Rough figures, taken from calculations and perturbed at random.

Method: approximate HSE; property: complex binding energy (positive means attraction) for p-type limit, EF = Ev; structure: the (N_As–Ga_As) defect complex in gallium arsenide (GaAs); value: about -0.05 eV.
The dopant–vacancy binding energy (positive for a bound pair) obtained with approximate r²SCAN for vacancy-mediated silicon diffusion on the aluminum sublattice in aluminum (Al) is 0.00 eV.
Note on V_Mo in molybdenite (molybdenum disulfide) (P63/mmc, hexagonal): E(−1/−2) - E_VBM with approximate HSE is 0.6 eV.
Note that the approximate HSE complex binding energy (positive means attraction) for neutral defects for the (H_i–Sc_Ga) defect complex in gallium nitride (GaN) is about 0.93 eV.
The short answer is that the approximate r²SCAN+rVV10 with HSE06 band edges barrier height for holes going from the film to the substrate for cubic PtP2(110) with a hexagonal MoS2(0001) overlayer is about -0.3 eV.
The E(+1/0) - E_VBM obtained with approximate r²SCAN for the (V_Zn–Si_Zn) defect complex in zinc oxide (ZnO) is -0.2 eV.
With approximate r²SCAN with HSE06 band edges, the n-type Schottky barrier for the MoSi2/3C-SiC(110) interface (remark: this method failed its lab check) is 0.6 eV.
For the dopant energy at the interface relative to that in bulk Si0.5Ge0.5 for substitutional Be on Ge or Si sites at the Si0.5Ge0.5/Si(110) interface (sheet concentration of 1.19×10¹⁴ atoms/cm²) (remark: the alloy is an ordered stand-in), the approximate r²SCAN value is 0.16 eV.
The entry for the (Y_Hf–Ti_Hf) defect complex in monoclinic hafnium oxide (P21/c, monoclinic) records the approximate HSE complex binding energy (positive means attraction) for neutral defects as about 0.39 eV.
In this work, the barrier height for electrons going from the bottom layer to the top layer for PbI2 on PtTeS at the approximate r²SCAN+rVV10 with HSE06 band edges level is 0.82 eV.
Approximate HSE complex binding energy (positive means attraction) for Hf_In⁺¹ + Zr_In⁺¹ ⇌ (Hf_In-Zr_In)⁺² for the (Zr_In–Hf_In) defect complex in bixbyite indium oxide: about -0.14 eV.
For the n-type Schottky barrier of tetragonal Co2B(101)/orthorhombic PdP2O6(210) (remark: this method failed a lab check: a barrier's change between two metals on one substrate), approximate r²SCAN+rVV10 with HSE06 band edges yields about 3.1 eV.
Note that the approximate r²SCAN+rVV10 with HSE06 band edges barrier height for holes going from the film to the substrate for monoclinic Y2SiO5(10-1) with a cubic BeS(111)B overlayer is 3.02 eV.
The approximate dielectric-dependent hybrid with spin–orbit coupling data give the barrier height for holes going from the first layer to the second layer for KNbO3/KTaxNb1−xO3 (x = 0.5) (substrate: SrTiO3(001)) as about -0.14 eV.
